Neither calculated nor measured, every value below is a machine-learned model's estimate of what the named method would find. Some random noise has been added.

The surrogate HSE06 value of the neutral binding energy (referenced to the two isolated neutral defects, positive if pairing is favoured) for the V_Ge defect as a nearest neighbour of Se substituting for Ge in SiGe, ordered as zinc blende (the real alloy is random) is about 2.37 eV.
In surrogate r2SCAN+rVV10, the separation energy per unit area (after relaxation, impurity kept on the side that minimizes the energy) associated with Rh(111) on IrO2(101) (rutile structure) with 0.20 ML of Si where the two meet (remark: this method has passed no lab check, and failed one on pairs that react) is about 2.26 J/m2.
For the P_Sn substitutional defect in the first coordination shell of interstitial Ag in SnO (remark: all defects neutral), the surrogate HSE06 defect-defect binding energy is 0.9 eV.
For an extra Cr atom between lattice sites at an interface site in the ScRh/SiGe(110) stack (remark: an idealized interface), the surrogate r2SCAN segregation energy (best interface site versus semiconductor bulk, negative values favour pile-up) is -0.9 eV.
